Properties predicted by machine learning for materials that may not exist.

Fe3Mn2(10-11) surface in R-3m by ML-r2SCAN -> electron work function 3.85 eV
Co2MgO8V2 in C2/m by ML-r²SCAN+U -> predicted VBM–CBM gap 2.64 eV
magnesium sulfide (100) [Fm-3m]/arsenic telluride (001) [C2/m] heterojunction, lattice match 2 by ML-r²SCAN+rVV10 with HSE06 band edges -> valence band step from As2Te3 to MgS -1.08 eV
Cu2Ge3Sc3(100) surface in Cmcm by ML-r2SCAN -> electron work function 4.31 eV
amorphous Si48B47Al5 oxide by ML-r²SCAN+rVV10 (remark: a learned potential made the glass) -> modulus of elasticity 42.4 GPa
RaMn2As2 in I4/mmm, at 300 K by ML-r²SCAN+rVV10 -> isotopically pure lattice thermal conductivity 4.2 W m⁻¹ K⁻¹
Fm-3m LaN(100) on P3221 SiO2(10-10) by ML-r²SCAN+rVV10 with HSE06 band edges -> valence band step from SiO2 to LaN 3.29 eV
AuGd2KS4 in P1 by ML-r2SCAN (remark: without LO-TO splitting) -> ω_max(Γ) 325 cm⁻¹
a-Al0.69Si0.25B0.06O0.75N0.59 by ML-r²SCAN+rVV10 (remark: a learned potential made the glass) -> mass density ρ_m 2.98 g/cm³
O2Se4W3 in P-6m2 by ML-r²SCAN+rVV10 -> predicted VBM–CBM gap 0.71 eV
P2Se2Zr3 in R-3m by ML-r2SCAN -> bulk modulus B 42.3 GPa
Sc6In2OC in Fm-3m by ML-r2SCAN -> shear elastic modulus 84 GPa